# Properties predicted by machine learning for known or invented materials

TbYbGa3CuIr in Cmc21
functional: ML-r2SCAN
remark: 4f levels left out
predicted band gap E$_g$: 0.00 eV

CuAsPo in P2$_1$3, cubic, (100) face
functional: an ML model of the study of adsorption in HSE06 (starting from r²SCAN+rVV10's structures)
HSE06-calculated sulfur adsorption energy ΔE_S: 0.20 eV

Sr$_4$HfTi$_3$O$_{12}$ in I4mm, tetragonal, vacancy-mediated Sr self-diffusion, ion charge: 2, path: the easiest
functional: ML-HSE06 on a learned potential's paths
migration barrier: 3.70 eV

tetragonal PrSF(001)/t-ZrO$_2$(100) junction
functional: ML-r²SCAN+rVV10 with HSE06 band edges
remark: 4f levels left out
valence band offset (PrSF relative to ZrO$_2$): 0.82 eV

NaCaCdAlS$_4$ in Pc, monoclinic
functional: ML-PBEsol
predicted band gap E$_g$: 2.65 eV

CsLiTiSe$_3$ in Cmcm, orthorhombic
functional: ML-DD-r²SCANH with spin-orbit coupling
predicted band gap E$_g$: 1.73 eV

GaN/Sc$_{0.9}$Ho$_{0.1}$O$_{1.5}$ interface
functional: ML-r²SCAN with hybrid band edges
remark: a learned potential made the glass; this method failed a lab check; 4f levels left out
conduction band offset (Sc$_{0.9}$Ho$_{0.1}$O$_{1.5}$ relative to GaN): 1.66 eV

amorphous Si39Mg32Al22Ti7 oxide
functional: ML-HSE06
remark: a learned potential made the glass
predicted E$_g$ including tail states: 4.71 eV